CsPrTe2O6 (space group No. 164) / ML-r²SCAN+rVV10 (remark: 4f levels left out) / predicted smallest direct gap 3.86 eV
Sr4Sb2O (space group P21/c) / ML-r²SCAN+rVV10 / predicted smallest direct gap 1.38 eV
Zn2SnTe4 (space group P4122) / ML-r²SCAN / predicted smallest direct gap 0.27 eV
KTlNi3 (space group Cmc21) / ML-HSE / predicted smallest direct gap 0.65 eV
TiSnO4 (space group I-4m2) / ML-r²SCAN / predicted smallest direct gap 2.94 eV
C26N42Al2 (space group P-1) / ML-HSE / predicted smallest direct gap 3.86 eV
RuMgO3 (space group No. 33) / ML-r²SCAN+U / predicted smallest direct gap 0.54 eV
Ta4Tl2O11 (space group No. 20) / ML-HSE / predicted smallest direct gap 3.75 eV
GeAu3S2 (space group No. 164) / ML-r²SCAN+rVV10 / predicted smallest direct gap 0.84 eV
TlBi11Sc20O48 (space group C2) / ML-r²SCANh / predicted smallest direct gap 3.46 eV
ZnSeCl2 (space group No. 146) / ML-HSE / predicted smallest direct gap 3.38 eV
GaAgGd2O5 (space group No. 157) / ML-HSE / predicted smallest direct gap 3.40 eV